# A fitted model's guesses for known or invented materials

- amorphous Nb82Si18 oxide: ML-r2SCAN+rVV10 (remark: a learned potential made the glass) formation energy relative to the pure elements -2.85 eV/atom